A fitted model's guesses for known or invented materials (not calculations).

[ML-r2SCAN+U] MnInAlO4 (space group Pmma): formation energy = -2.44 eV/atom
[ML-revTPSS] HfCrSi (space group P4/nmm): formation energy = -0.58 eV/atom
[ML-r²SCAN] magnesium orthostannate (space group Imma): formation energy = -2.51 eV/atom
[ML-r²SCAN] Rh2CrIn (space group I4/mmm): formation energy = -0.33 eV/atom
[ML-r²SCAN] Y3VS2 (space group P-3m1): formation energy = -1.42 eV/atom
[ML-r2SCAN+rVV10] BiGeS4 (space group C2): formation energy = -0.34 eV/atom
[ML-r²SCAN] Na4Tb4Pa2Se9S3 (space group C2/m): formation energy = -1.91 eV/atom
[ML-r²SCAN] ZnSb2SO9 (space group P3): formation energy = -1.33 eV/atom
[ML-r²SCAN] SrLa6HfN8 (space group Fm-3m): formation energy = -1.50 eV/atom
[ML-vdW-DF3-opt2] CaSnPb3S6 (space group Pm): formation energy = -0.84 eV/atom
[ML-r²SCAN] Ta2GaWTl2 (space group Fmm2): formation energy = 0.12 eV/atom
[ML-HSE06] RbNdW2O8 (space group C2/c): formation energy = -2.58 eV/atom
[ML-r²SCAN] Hf7W6 (space group R-3m): formation energy = 0.00 eV/atom
[ML-r²SCAN] TiMn2Co (space group F-43m): formation energy = -0.16 eV/atom
[ML-r²SCAN] Cu3Sn4 (space group C2/m): formation energy = 0.07 eV/atom
[ML-r²SCAN] CaTa5V6Fe2Rh (space group R-3m): formation energy = -0.11 eV/atom